Output of a DFT surrogate for possibly hypothetical materials (not simulated directly):

[ML-r2SCAN meta-GGA] AlNbO4 (P-421m): shear modulus G = 124 GPa
[ML-DFT (PBEsol)] trigonal Mn₅Fe(0001) (No. 164): work function Φ = 4.58 eV
[ML-r2SCAN+rVV10] triclinic C₆H₁₀O₃S₂·H₂O (No. 1): m_e* = 2.9 m0
[ML-r2SCAN with HSE06 band edges] VFe/GaN (10-10) contact (remark: this method failed a lab check): n-type Schottky barrier height = 0.67 eV
[ML-r2SCAN meta-GGA] perovskite calcium tantalum oxynitride: isotopically pure average lattice thermal conductivity at 300 K (r2SCAN, BTE) = 4.3 W/m-K
[ML-r2SCAN meta-GGA] RbSr2GeO4F (I4/mcm), (101) surface: ionization potential = 5.26 eV
[ML-r2SCAN meta-GGA] Zr3La on amorphous ZrO2 (remark: a learned potential made the glass; this method failed a lab check): effective work function = 3.61 eV
[ML-r2SCAN meta-GGA] Pr2Sc2CuP6O22 (C2221): static dielectric constant ε_0 = 9.3
[an ML model of the study of adsorption in HSE06 (starting from r2SCAN's structures)] orthorhombic Y₁₅SnSb₂Te₂₁(1 0 0) (No. 44): ΔE_S* (HSE06) = -1.23 eV
[ML-r2SCAN meta-GGA] monoclinic dicalcium germanate(1 1 -2) (No. 14), from the bulk band edges: ionization potential = 6.67 eV
[ML-r2SCAN+rVV10 with HSE06 band edges] Ta (110)/SrMoO₄ (001) (scheelite type) interface: n-type Schottky barrier height = 0.71 eV
[ML-DD-RSH-CAM] ε-gallium monoselenide, As_Se (remark: further charges may be stable): (0/-1) acceptor level above the valence band = 0.32 eV
[an ML model of a dielectric-dependent hybrid + SOC] K₀.₅Na₀.₅NbO₃/CaSn₀.₅Ge₀.₅O₃, coherently strained to (001)-oriented PrScO₃ (remark: this method failed a lab check): VBO (K₀.₅Na₀.₅NbO₃ relative to CaSn₀.₅Ge₀.₅O₃) = 0.59 eV
[ML-r2SCAN+rVV10] monoclinic Tl₃CeBi₂Se₆ (No. 12): estimated electronic band gap = 0.30 eV
[ML-r2SCAN+rVV10] monoclinic Na₅TaWSe₈ (No. 12): isotopically pure average lattice thermal conductivity at 300 K (r2SCAN, BTE) = 0.59 W/m-K
[ML-r2SCAN meta-GGA] amorphous Hf50Al29Si21 oxide (remark: a learned potential made the glass): zero-frequency dielectric constant = 12.1